Na4RuPtO6 | ML-estimated high-frequency dielectric constant | 6.1
Ru0.95Au0.05Si2 | ML-estimated high-frequency dielectric constant | 18